SrZnS2 (Cmc21), calculated at 300 K by ML-DFT-r2SCAN → percent 4-phonon contribution to τ⁻¹ of heat-carrying phonons 13.0
Sr4N2O (Cmcm), calculated at 300 K by ML-DFT-r2SCAN → percent 4-phonon contribution to τ⁻¹ of heat-carrying phonons 16.0
CdSi3AgO7 (P-1), at 300 K by ML-DFT-r2SCAN → percent 4-phonon contribution to τ⁻¹ of heat-carrying phonons 18.8
Gd2OS2 (P21/c), calculated at 300 K by ML-DFT-r2SCAN → percent 4-phonon contribution to τ⁻¹ of heat-carrying phonons 4.34